Calculated results with some random noise added

quartz (SiO2) in P3221, S_O substitutional defect and the Si monovacancy on neighbouring sites | approximate HSE06 | 0/-2 level below the conduction band minimum 2.43 eV